Surrogate-model predictions

estimated HSE06 run on wurtzite ZnO (P63mc), first-neighbour pair formed by an extra Mn atom between lattice sites and the Na-on-Zn substitution finished: fixed-charge binding energy for Na_Zn(-1) + Mn_i(+4) → Na_Zn–Mn_i(+3) = 2.5 eV
ML-predicted HSE06 run on Si, pair made of the vanadium interstitial and the H interstitial finished: E_bind for H_{i}^-1 + vanadium_{i}^+1 -> (H_{i}–vanadium_{i})^0 (positive = bound) = 1.86 eV